Rough figures, taken from calculations and perturbed at random.

Using approximate HSE06, we find that the valence-band edge of Si0.5Ge0.5 above that of Si for the interface of Si0.5Ge0.5 on Si(111) (remark: the alloy is an ordered stand-in) is 0.21 eV.
The approximate HSE06 value of the migration barrier in all three dimensions for interstitial beryllium diffusion in gallium(III) phosphide (F-43m, zinc-blende, +2 charge state) is about 0.91 eV.
This section concerns the InP/In0.75Ga0.25As0.1875P0.8125 interface, pseudomorphic on InP(110), whose valence-band edge of InP above that of In0.75Ga0.25As0.1875P0.8125 in approximate HSE06+SOC is about -0.06 eV.
The approximate HSE06+SOC valence-band edge of GaAs0.5625Sb0.4375 above that of CdS0.6875Se0.3125 for GaAs0.5625Sb0.4375/CdS0.6875Se0.3125 on InP(110) is about 1.59 eV.
The table lists the approximate r2SCAN association energy for (P_Ge-Sb_Si) (q = +2) from P_Ge (q = +1) + Sb_Si (q = +1) (positive means attraction) for a pair made of antimony at the silicon position and phosphorus at the germanium position in zinc-blende SiGe (an ordered alloy) (remark: P_Ge–Sb_Si(+2) can rearrange into a lower defect) as about -0.37 eV.
For a pair made of an oxygen vacancy and phosphorus at the germanium position in quartz-type germanium oxide (remark: P_Ge–v_O(0) is lower with its parts further apart), the (0/-) level relative to the valence band maximum expected from approximate r2SCAN is 4.13 eV.
If approximate HSE06 is used for a pair made of tin at the indium position and nitrogen at the oxygen position in bixbyite indium sesquioxide, the resulting (+/0) level's depth below the conduction band minimum is about 1.2 eV.
Approximate HSE06 predicts the migration barrier in the (0 0 1) plane for interstitial calcium diffusion in carborundum (P63mc, 4H, +2 charge state) to be about 2.56 eV.
Approximate r2SCAN (VASP, relaxed) predicts the energy change on segregation from the bulk for substitutional Sb on Si site 1 of plane 2, with 4 Si nearest neighbors, in sample 4 of an amorphous Co0.50Si0.50 contact to Si to be -0.83 eV.
Estimated association energy for neutral defects (positive means attraction) for a pair made of tin at the gallium position and sulfur at the nitrogen position in wurtzite gallium(III) nitride (approximate HSE06): about -0.8 eV.
Question: For a pair made of oxygen at the carbon position and aluminum at the silicon position in β-carborundum (remark: Al_Si(0) may not be converged), what is the association energy for neutral defects (positive means attraction) in approximate HSE06? Answer: 3.46 eV.
The approximate HSE06 functional places the association energy for neutral defects (positive means attraction) for a pair made of silicon at the hafnium position and lanthanum at the hafnium position in hafnium dioxide (Pca21) at 1.46 eV.
With the approximate r2SCAN functional, the migration barrier in the (0 0 1) plane for interstitial aluminum diffusion in tungsten disulphide (P63/mmc, bulk 2H, +1 charge state) (remark: r2SCAN's barrier changed by -0.12 eV from the smaller supercell to the larger, so it may not be converged in the cell's size) works out to about 1.31 eV.
The approximate r2SCAN (VASP, on a learned potential's structure, coarse mesh) functional places the segregation energy normalised per defect for a Σ11(113) grain boundary in Rh with S for its roomy atom at -1.0 eV.
Using approximate HSE06, we find that the migration barrier in all three dimensions for interstitial lanthanum diffusion in gallium(III) arsenide (F-43m, zinc-blende, +3 charge state) is 0.87 eV.
Turning to In0.9375Ga0.0625P/In0.75Al0.25As0.9375P0.0625 on InP(110), the approximate HSE06+SOC conduction-band edge of In0.75Al0.25As0.9375P0.0625 above that of In0.9375Ga0.0625P amounts to about 0.1 eV.
Here the W_sep for the Re-terminated ReB2(0001) (rhenium diboride structure)/Pt(001) interface is given by approximate r2SCAN+rVV10 as about 6.16 J/m².
